amorphous Zn0.8In0.13Ge0.05Si0.02O1.135 | ML-r2SCAN meta-GGA (remark: a learned potential made the glass) | static k value 12.6